Predictions of a model fitted to DFT (not simulated directly)

| formula | space group | functional | elastic constant (C66) [GPa] |
|---|---|---|---|
| Pd8IrSc2Co | I-42m | ML-r²SCAN+U | 85.2 |
| CoMnV2O7 | P-1 | ML-r²SCAN+U | 50.0 |
| Pb4Si3TiO12 | Pm | ML-r²SCAN | 36.4 |
| Be3In | I4/mmm | ML-r²SCAN | 51.0 |
| TaV6 | C2/m | ML-r²SCAN | 44.6 |
| Ni4YLa3 | Pmm2 | ML-r²SCAN | 19.2 |
| Mo4Zr3PS12 | P1 | ML-r²SCAN+rVV10 | 42.5 |
| V4MgO9 | P4/n | ML-r²SCAN+U | 56.9 |